Fm-3m NdN(100) on Pnma LaYO3(110)
functional: ML-r²SCAN+rVV10 with HSE06 band edges
remark: 4f levels left out
valence band offset ΔE_v (positive if lower in LaYO3): 2.49 eV

Al1 In1 Ti2(101) surface (space group P4/mmm)
functional: ML-r2SCAN
vacuum work function: 4.15 eV